Estimates from a network trained on simulations.

ML-r2SCAN+rVV10 with HSE06 band edges run on rhombohedral CaCN2(11-20)/orthorhombic Sb2S3(100) stack finished: hole barrier from CaCN2 into Sb2S3 = -0.22 eV